crystal; space group; case; theory; remark; result
PdSe(001) (P4₂/mbc)/TbMg(111) (Pm-3m) interface; -; -; ML-r2SCAN+rVV10; this method failed a lab check; separation work 3.83 J/m²
interface of Ca₀.₅Pb₀.₅ZrO₃ with AgTaO₃ (substrate: SrTiO₃(001)); -; -; an ML model of a dielectric-dependent hybrid + spin-orbit coupling; this method failed a lab check; valence band offset ΔE_v (positive if lower in the second layer) 0.60 eV
SrRh₆Zn₄; P-6m2; (0001) slab; ML-r²SCAN; -; surface energy 1.59 J/m²
GaAlS₃; P31c; -; ML-G0W0@HSE06 with spin-orbit coupling; -; predicted bandgap 3.88 eV
interface between Ni₂Si and 6H-SiC(0001); -; -; ML-r²SCAN; -; interface energy 1.93 J/m²
NdPd₂Ge; Pnma; -; ML-r²SCAN; 4f levels left out; predicted bandgap 0.00 eV
Cd(0001) on BaWO4(101) (scheelite structure); -; -; ML-r2SCAN+rVV10; this method failed a lab check; ideal work of separation (W_sep) 0.41 J/m²
amorphous Si₀.₈₃Mg₀.₁₇O₁.₀₅N₀.₅₂; -; -; ML-r²SCAN; a learned potential made the glass; energy of formation -2.22 eV/atom
Ag₂SiSe₃; P2₁/c; Si-site Al (AlSi), in the growth that favours it most; ML-r2SCAN with HSE06 band edges; further charges may be stable; ΔH_f (E_F = E_VBM + E_g/2) 0.09 eV
interface of SrSnO₃ with BaZrO₃ (substrate: Ba₀.₅Pb₀.₅TiO₃(001)); -; -; an ML model of a dielectric-dependent hybrid + spin-orbit coupling; this method failed a lab check; valence band offset ΔE_v (positive if lower in the second layer) -0.36 eV
BeGaAl₂GeN₅; P-1; (110) slab, from the bulk band edges; ML-r²SCAN; -; ionization potential 6.08 eV
Mg₂Zn₆GeO₁₀; Pbcm; at 300 K; ML-r²SCAN; -; phonon thermal conductivity of the isotopically pure crystal 9.0 W/m-K